Machine-learning estimates for possibly hypothetical materials (not simulated directly):

- Ga<sub>3</sub>Ni<sub>4</sub>Sn<sub>2</sub>Pt<sub>3</sub> in Cmcm: ML-r²SCAN imaginary dielectric function ε<sub>2</sub> (interband only) at 0.75 eV 49
- KSbTeSe in P2<sub>1</sub>/m, evaluated at temperature T = 300 K: ML-r2SCAN+rVV10 lattice thermal conductivity at a grain size of 100 nm 0.8 W/m-K
- Rb<sub>3</sub>Gd<sub>2</sub>Sc<sub>2</sub>S<sub>6</sub>O<sub>18</sub> in P-1: ML-r2SCAN shifted to the HSE06 gap direct absorption edge (α = 10 μm⁻¹) 4.3 eV
- KZrON in Pca2<sub>1</sub>: ML-r²SCAN total intensity of the IR-active modes 4202 km/mol
- Pd<sub>5</sub>CuAu<sub>4</sub> in P4/mmm: ML-r²SCAN N(E<sub>F</sub>) with SOC 0.53 per eV per atom
- HfFeAl in P-62m: ML-r²SCAN interconnect figure of merit ρλ 25 ×10⁻¹⁶ Ω m²
- MoPt<sub>12</sub>Zn<sub>3</sub> in P4/mmm: ML-r²SCAN ω<sub>p</sub>,min 2.5 eV
- Sr<sub>8</sub>Al<sub>2</sub>Ge in C2/m: ML-r²SCAN stiffness matrix element C<sub>44</sub> 16 GPa
- K<sub>3</sub>Ba<sub>6</sub>Mg<sub>3</sub>I<sub>3</sub>O<sub>20</sub> in Fm-3m: ML-r²SCAN conduction-band polaron binding energy 129 meV
- Zn(0001) deposited on Si-terminated CoSi(111) (FeSi type): ML-r2SCAN+rVV10 interlayer distance at the interface 1.4 angstrom
- Sr on AlN(10-10): ML-r2SCAN with HSE06 band edges (remark: this method failed a lab check) hole barrier height 3.1 eV
- Y2FeP in Immm: ML-r2SCAN+rVV10 (remark: probably metallic, and in good metals electrons carry most of the heat) κ<sub>L</sub>,min 0.76 W/m-K